Output of a DFT surrogate for materials that may not exist (not calculations).

formula  space group  system  theory  remark  result
Zn0.75Mg0.25S0.4375Te0.5625/InSb0.125As0.875 heterojunction on In0.0625Ga0.9375Sb(001)  -  -  ML-HSE06 + SOC  this method failed a lab check  CBO (InAs0.875Sb0.125 relative to Zn0.75Mg0.25S0.4375Te0.5625) -1.17 eV
Pb0.5Ba0.5ZrO3/Sr0.5Ba0.5ZrO3 heterojunction on BiYO3(001)  -  -  an ML model of a dielectric-dependent hybrid + SOC  this method failed a lab check  CBO (Ba0.5Sr0.5ZrO3 relative to Ba0.5Pb0.5ZrO3) 0.34 eV
lanthanum hafnate (La2Hf2O7)  P21/c  migration of the La vacancy, ion charge: 3, path: the easiest  ML-r²SCAN on a learned potential's paths  -  migration energy barrier 2.40 eV
Li2PdO2  Immm  Li-on-Pd antisite  ML-HSE06  further charges may be stable  acceptor ionization energy (0/-) 0.57 eV
germanium with an a-Al0.5B0.5O0.6N0.6 overlayer  -  -  ML-r²SCAN with hybrid band edges  a learned potential made the glass; this method failed a lab check  conduction-band offset ΔE_c (Al0.5B0.5O0.6N0.6 relative to Ge) 3.15 eV
Ba3Ca2Zn4As6O24  P-6c2  -  ML-HSE06  -  predicted band gap E_g 4.85 eV
Ba2Sn3O8  C2/m  interstitial H  ML-HSE06  further charges may be stable  (+/0) donor level above the valence band 3.78 eV
amorphous Ga–Sb–Te–Se (7 at.% Ga, 6 at.% Sb, 24 at.% Te and 63 at.% Se)  -  -  an ML model of a learned potential  -  specific mass 4.87 g/cm³
Y2CuSn6  Cmmm  (151) surface  ML-r²SCAN  -  work function 4.01 eV
amorphous Ga–As–Te–Se (8 at.% Ga, 31 at.% As, 44 at.% Te and 17 at.% Se)  -  -  ML-HSE06  a learned potential made the glass  predicted E_g excluding tail states 1.49 eV
RbLi3U2V2O13  P-1  -  ML-r²SCAN  -  hole mass 7.7 m0
Ca19Mg2Sb16  Cmce  -  ML-r²SCAN+rVV10  -  formation energy -1.17 eV atom⁻¹
LaMnNiC2  R3m  -  ML-r²SCAN  -  bulk modulus B_0 146 GPa
Fe5Au4  I4/mmm  (301) surface  ML-RPBE  -  E_ads(O) from RPBE -0.14 eV
Mo with Re in solid solution (550 K)  -  -  ML-r²SCAN  -  grain-boundary segregation free energy ΔG_seg -0.32 eV
amorphous Si–Te–Se (8 at.% Si, 49 at.% Te and 43 at.% Se)  -  -  ML-r²SCAN+rVV10  a learned potential made the glass  elastic modulus 16.0 GPa
Sc3SnTe  Pmmn  -  ML-r²SCAN+rVV10  -  plasma energy 2.26 eV
amorphous zinc zirconium oxynitride (Zn0.96Zr0.04O0.587N0.302)  -  -  ML-r²SCAN+rVV10  a learned potential made the glass  formation energy -1.12 eV atom⁻¹
Y3Sc2Ag5S5O5  P4/nmm  (001) surface, from the bulk band edges  ML-r²SCAN  -  ionization potential 5.08 eV
stannite-type Cu2CdSnTe4  -  -  ML-r²SCAN+rVV10  -  bulk modulus B_0 51.2 GPa
amorphous Sb26Ag21Se53  -  -  ML-r²SCAN  a learned potential made the glass  static dielectric constant 26.1
VHCl4  P-1  -  ML-r²SCAN+U+rVV10  -  hole mass 6.6 m0
antimony(0001)/barium oxide (001)  -  -  ML-r²SCAN+rVV10  this method failed a lab check  work of separation (WoS) 0.39 J/m²
barium molybdate (BaMoO4)  P21/c  O vacancy  ML-DD-RSH-CAM  further charges may be stable  (+/0) donor level above the valence band 5.42 eV